Rough figures, taken from calculations and perturbed at random.

Here the highest saddle-point energy for solute jumps for migration of the Sb(Si)–v(Si) pair in 3C-silicon carbide (F-43m, q = +1, unpaired electrons: 2) is given by approximate HSE06 hybrid DFT as 5.81 eV.
Result for the B(Ga)–B(Ga) complex in ZB gallium(III) arsenide, approximate HSE06 hybrid DFT level, pair binding energy (neutral pair from neutral constituents, positive = bound): about 0.22 eV.
For calcium diffusing interstitially in hexagonal lanthana (P-3m1, q = +2), approximate r2SCAN meta-GGA gives the upper bound on the 3D migration barrier as about 2.73 eV.
The (−1/−2) double acceptor level above the valence band for the Ge(Al)–Cl(O) complex in alpha-aluminum oxide, according to approximate PBE0, is 8.29 eV.
With exchange and correlation described by approximate HSE06 hybrid DFT, the metastable (0/−1) acceptor level below the conduction band for Al on B's site next to N on B's site in h-BN (P63/mmc) is -0.2 eV.
Evaluating the ΔE_seg (GaAs bulk → interface) for interfacial As-site P in the Al0.5Ga0.5As/GaAs(001) heterostructure (1.56×10¹⁴ per cm²) with approximate r2SCAN meta-GGA gives about -0.11 eV.
Going by approximate HSE06 hybrid DFT, the substitutional impurity energy in the third atomic plane of silicon, referenced to the principal interface site for Sb replacing Ge or Si at the interface between Ge and the Si(110) substrate (1.59×10¹⁴ per cm²) should be 0.03 eV.
This section concerns Pnma ScAlO3(100) on P213 RuSi(100), whose band offset VBM(ScAlO3) − VBM(RuSi) in approximate r²SCAN+rVV10 with HSE06 band edges is -4.10 eV.
The predicted band offset CBM(InP0.5625Sb0.4375) − CBM(GaSb) for GaSb/InP0.5625Sb0.4375 on GaSb(001), using approximate HSE06 + SOC, is about -0.58 eV.
The approximate r²SCAN+rVV10 with HSE06 band edges functional places the band offset VBM(ZrSe2) − VBM(Mo0.25W0.75Se2) for Mo0.25W0.75Se2/ZrSe2 bilayer (remark: this method failed a lab check: barrier for holes) at -0.6 eV.
In this work, the band offset CBM(AlAs) − CBM(In0.0625Al0.9375As0.25P0.75) for the In0.0625Al0.9375As0.25P0.75/AlAs interface, pseudomorphic on GaAs(110) at the approximate HSE06 + SOC level is 0.1 eV.
The approximate HSE06 hybrid DFT data give the partition energy in Al0.25Ga0.75As relative to GaAs for Se in place of As at the interface of Al0.25Ga0.75As on GaAs(001) (1.56×10¹⁴ per cm²) as -0.16 eV.
